Estimated by a model fitted to DFT

We ran surrogate r2SCAN on Pt on the N site paired with a N vacancy in TiN in Fm-3m (rock-salt) and found that its migration enthalpy is 3.5 eV.

When N migration by the interstitial mechanism in GaP in F-43m (zinc-blende, charge 0) is calculated with estimated HSE06, the migration energy is 1.43 eV.

We ran ML-r2SCAN on the +2 state of mobile interstitial Pd in fluorite CaF2 and found that its migration barrier is 2.18 eV.

We ran ML-estimated r2SCAN on the interstitial Cu atom with charge +2 in Al2O3 in C2/m (θ-phase) and found that its migration barrier is 0.29 eV.